Predictions of a model fitted to DFT for real and hypothetical materials (not first-principles results)

When the (010) surface of GaAgSeS in Pna21 (from the bulk band edges) is calculated with ML-HSE06, the ionization energy is 6.31 eV.
We ran ML-HSE06 on a (11-20)-oriented CdMgTe2 surface in P3m1 (from the bulk band edges) and found that its ionization energy is 5.95 eV.
We ran ML-r2SCAN on a (11-1)-oriented BaO4 surface in P21/c (from the bulk band edges) and found that its ionization energy is 4.98 eV.
We ran ML-r2SCAN on the (211) surface of Cr6GaAsCl2O12 in Pbam (from the bulk band edges) and found that its ionization energy is 5.70 eV.
When the (110) surface of KSbS2 in C2/c (from the bulk band edges) is calculated with ML-HSE06, the ionization energy is 4.07 eV.
We ran ML-HSE06 on a (111)-oriented SnNa2Cl6 surface in Fm-3m (from the bulk band edges) and found that its ionization energy is 8.35 eV.
When a (211)-oriented In4TlCl5 surface in I4/m (from the bulk band edges) is calculated with ML-r2SCAN+rVV10, the ionization energy is 4.86 eV.
When a (001)-oriented HfMg2O4 surface in P4122 (from the bulk band edges) is calculated with ML-HSE06, the ionization energy is 7.21 eV.
We ran ML-HSE06 on a (001)-oriented Al2ZnSrS5 surface in I4/mcm (from the bulk band edges) and found that its ionization energy is 5.17 eV.
We ran ML-HSE06 on the (100) surface of CaAl2Se4 in I-4 (from the bulk band edges) and found that its ionization energy is 7.42 eV.
We ran ML-HSE06 on the (001) surface of SrHfN2 in Immm (from the bulk band edges) and found that its ionization energy is 2.35 eV.
When a (112)-oriented FrMgAsO4 surface in Cmcm (from the bulk band edges) is calculated with ML-r2SCAN, the ionization energy is 6.44 eV.
We ran ML-HSE06 on a (101)-oriented C5H5BBrF4N surface in C2 (from the bulk band edges) and found that its ionization energy is 7.50 eV.
We ran ML-r2SCAN on a (001)-oriented InZn3HgLiS6 surface in P1 (from the bulk band edges) and found that its ionization energy is 6.17 eV.
We ran ML-r2SCAN+rVV10 on a (100)-oriented Ni(OH)2I·2H2O surface in C2/c (from the bulk band edges) and found that its ionization energy is 5.36 eV.
When a (11-20)-oriented TcTl2F6 surface in P63mc (from the bulk band edges) is calculated with ML-r2SCAN+U, the ionization energy is 6.77 eV.
We ran ML-HSE06 on a (101)-oriented VNb4O12 surface in P1 (from the bulk band edges) and found that its ionization energy is 8.23 eV.
We ran ML-r2SCAN on a (111)-oriented TaAlO4 surface in P2/c (from the bulk band edges) and found that its ionization energy is 7.88 eV.
When a (001)-oriented ErNaCl4 surface in P21/c (from the bulk band edges) is calculated with ML-HSE06 (remark: 4f levels left out), the ionization energy is 8.73 eV.
When a (100)-oriented AlMgLiP2 surface in F-43m (from the bulk band edges) is calculated with ML-HSE06, the ionization energy is 5.20 eV.
We ran ML-r2SCAN+rVV10 on the (103) surface of TlAgTe3 in I41md (from the bulk band edges) and found that its ionization energy is 4.80 eV.
When a (010)-oriented Y2Ge2O7 surface in C2/m (from the bulk band edges) is calculated with ML-r2SCAN, the ionization energy is 6.09 eV.
When a (10-10)-oriented Fe6BaCs9S13 surface in R3c (from the bulk band edges) is calculated with ML-r2SCAN+rVV10, the ionization energy is 3.17 eV.
We ran ML-HSE06 on the (11-20) surface of HfCrGe2O9 in R3m (from the bulk band edges) and found that its ionization energy is 9.48 eV.
We ran ML-r2SCAN+U on the (201) surface of RaFeMn4O10 in P21212 (from the bulk band edges) and found that its ionization energy is 5.69 eV.
We ran ML-HSE06 on a (100)-oriented RaC2O4 surface in P-1 (from the bulk band edges) and found that its ionization energy is 7.17 eV.
We ran ML-r2SCAN+rVV10 on the (001) surface of CsRbSn2I6 in Cmcm (from the bulk band edges) and found that its ionization energy is 4.82 eV.
We ran ML-HSE06 on a (31-1)-oriented Al2MgF6 surface in C2/c (from the bulk band edges) and found that its ionization energy is 7.86 eV.
We ran ML-HSE06 on the (021) surface of LaWO4Cl in Pnma (from the bulk band edges) and found that its ionization energy is 8.63 eV.
We ran ML-r2SCAN on a (01-12)-oriented NbSn2AsP6O24 surface in R3 (from the bulk band edges) and found that its ionization energy is 9.83 eV.
When a (11-20)-oriented HfGeO3 surface in R-3 (from the bulk band edges) is calculated with ML-r2SCAN, the ionization energy is 5.54 eV.
We ran ML-HSE06 on a (001)-oriented Bi2LuO4Br surface in P4/mmm (from the bulk band edges) and found that its ionization energy is 7.39 eV.